We used a machine-learned model to estimate what the named method would give for every value below; these are not calculations or measurements. Some random noise has been added.

Here the relaxed work of separation for a layer of NiAl(110) on a substrate of FeB-type ZrSi(111) with 13.0 S atoms per square nanometre sandwiched between them (remark: this method has passed no lab check, and failed one on pairs that react) is given by ML-r2SCAN+rVV10 as 1.8 J/m2.
The ML-r2SCAN prediction for the segregation energy (dopant energy at the best interface site minus that inside the semiconductor) of an interstitial Al atom at the Si(111) face beneath a layer of Yb3Ge5 (remark: an idealized interface) is -1.8 eV.
Question: For the 1NN complex of an extra B atom between lattice sites with Na at an interstitial site in InP (remark: all defects neutral), what is the defect-defect binding energy in ML-HSE06? Answer: 1.2 eV.
Result for Ga at a site normally held by Si where AuSn meets Si(110) (remark: an idealized interface), ML-r2SCAN level, segregation energy (best interface site versus semiconductor bulk, negative values favour pile-up): -0.7 eV.
Next is P occupying one In site next to Ta occupying one Ga site in crystalline InGaZnO4, with Ga and Zn ordered in rows, where ML-HSE06 puts the complex binding energy (sum of the two neutral formation energies minus that of the neutral pair) at 0.0 eV.
The short answer is that the ML-HSE06 interstitial trapping energy (energy before capture minus energy after, neutral charge states throughout) for Si (Fd-3m) containing interstitial Zn attached to a complex of one vacancy and four Mg on adjoining lattice sites is 3.3 eV.
The table lists the ML-HSE06 pair binding energy for one N atom in place of a host O atom with interstitial Zn as its nearest neighbour in rutile TiO2 (remark: all defects neutral) as 2.78 eV.
Q: What is the ML-r2SCAN segregation energy (minimum dopant energy over interface sites minus its energy within the semiconductor) for interstitial Pt placed at the Sr5Si3-on-SiGe(001) interface (remark: an idealized interface)? A: -2.5 eV.
[ML-r2SCAN] The segregation energy (energy change on moving the dopant from inside the semiconductor to its most stable interface site) for an interface between PtGe2 and Si(001) containing one Li atom in an interstitial position (remark: an idealized interface) is -0.5 eV.
If you need the relaxed work of separation for the Re(0001)/tungsten carbide-type MoC(10-10) junction incorporating O at a coverage of 1/3 ML (remark: not checked against measurements), ML-r2SCAN gives 2.5 J/m2.
In the case of MgO (Fm-3m) containing one Al atom in place of a host Mg atom and one F atom in an interstitial position as nearest neighbours, the pair binding energy (energy of the isolated neutral defects minus that of the neutral pair) from ML-HSE06 is 5.0 eV.
